Machine-learning estimates, not calculations

Q: What does ML-estimated HSE06 give for a C_P substitution paired with a Cl atom at an interstitial site in zinc-blende GaP?
A: The binding energy associated with C_P(-1) + Cl_i(-1) → C_P–Cl_i(-2) is -0.12 eV.

Task: estimate the estimated HSE06 result for Ti on Mo's site next to interstitial Mn in molybdenite (MoS2) in P63/mmc (remark: shallow levels aren't counted).
Answer: transition level above valence band (+1/0) 0.06 eV

Q: What does surrogate HSE06 give for Be replacing a C atom next to a Be atom occupying a C site in cubic diamond (C)?
A: The binding energy evaluated at the conduction band's bottom is -4.55 eV.

Q: What does ML-predicted HSE06 give for the Sn_Si-W_Si pair in zircon-type HfSiO4 (remark: shallow levels aren't counted)?
A: The location of ε(0/-2) above the valence band edge is 5.56 eV.

Task: estimate the ML-predicted HSE06 result for Sc at a site normally held by Si immediately neighbouring Ge at a site normally held by C in 4H-SiC.
Answer: charge-conserving binding energy for Ge_C(+1) + Sc_Si(0) + h⁺ → Ge_C–Sc_Si(+2) 1.18 eV

Q: What does ML-r2SCAN give for the -1 state of B in interstitial configuration in Ga2O3 in C2/m (β-phase)?
A: The diffusion barrier is 1.7 eV.

Task: estimate the surrogate HSE06 result for La migration by the interstitial mechanism in YF3 in Pnma (orthorhombic, charge +3).
Answer: migration barrier 1.99 eV

Task: estimate the estimated HSE06 result for the 1NN complex of an interstitial Li atom with Nb on the Hf sublattice in monoclinic HfO2.
Answer: binding energy (positive if they attract) (Fermi level at the host's own trapped hole's level) -0.09 eV

Task: estimate the estimated HSE06 result for Li on W's site next to Y on W's site in bulk 2H-WS2 (remark: shallow levels aren't counted).
Answer: ε(-2/-3) − E_V 1.33 eV

Task: estimate the estimated HSE06 result for the nearest-neighbour pair of Si at a site normally held by O and Sn substituting for Zr in monoclinic ZrO2 in P21/c (remark: shallow levels aren't counted).
Answer: transition level above valence band (+2/0) 3.08 eV

Q: What does estimated r2SCAN give for F_O–V_O pair, q = +1 in TiO2 in P42/mnm (rutile)?
A: The migration barrier is 1.99 eV.

Task: estimate the ML-predicted HSE06 result for an extra F atom between lattice sites as a nearest neighbour of a single Si atom replacing In in InGaZnO4 in P2/m (an ordered alloy).
Answer: binding energy in the neutral charge state 2.64 eV